Machine-learning estimates, not calculations

ML-predicted r2SCAN+rVV10 run on I4/mmm Mn2Au(001) on C2/m HgCdO2(100) (remark: this method failed a lab check: work of separation) finished: work of separation (WoS) = 3.15 J m⁻²
ML-predicted r2SCAN+rVV10 run on tetragonal BaTiO3 (110) with a cation-ordered rock-salt Li3NbO4 (110) overlayer finished: work of separation (WoS) = 0.88 J m⁻²
ML-predicted r2SCAN+rVV10 run on orthorhombic ScGe (001) with a tetragonal TiAlN2 (001) [rock salt (100)] overlayer finished: work of separation (WoS) = 1.62 J m⁻²
ML-predicted r2SCAN+rVV10 run on tetragonal NbPd3 (101) with a tetragonal Mo5Ge3 (110) overlayer finished: work of separation (WoS) = 4.22 J m⁻²
ML-predicted r2SCAN+rVV10 run on fluorite-type PtIn2 (111) with a tetragonal Mo2N (101) overlayer finished: work of separation (WoS) = 3.26 J m⁻²
ML-predicted r2SCAN+rVV10 run on cubic CsBr (110) with an orthorhombic Rh2S3 (010) overlayer finished: work of separation (WoS) = 0.4 J m⁻²
ML-predicted r2SCAN+rVV10 run on Mo (110) bonded to NiGe (111) (remark: this method has passed no lab check, and failed one on pairs that react) finished: interfacial cleavage energy = 4.13 J m⁻²
ML-predicted r2SCAN+rVV10 run on tetragonal FePt (101) with a monoclinic TaSe3 (10-2) overlayer finished: work of separation (WoS) = 1.5 J m⁻²